Estimates, from a fitted model

ML-estimated highest phonon frequency [cm^-1]:
Na3AgCr2O8: 918
Sb0.06Bi1.94Se3: 181
Zn0.51Cd0.49Te: 179
K1.95Cs0.05PtI6: 191
K2NaSc0.97Cr0.03F6 [No. 225]: 529
NiGeS3: 443
LiBr0.34Cl0.66: 227
K3NdS2O9: 1131
Ba2MnTe4Cl2O10: 721
K2FeSe2O6: 812
Mg(YH4)2: 1448
GeCo4S8: 426
YEu3MoO9: 790
CoVAs2O7: 957
Na2Mn3GaO8: 686
Sm2GeO5: 806
Co1.9Ni0.1O3: 674
K2OsF6 [P-3m1]: 624
AgCSeN: 2211
MgH2CrO5: 2328
LiCo2Ag: 363
Ce5AgOs2O13: 715
MnWS4: 444
LaCu2SbO6 [No. 146]: 735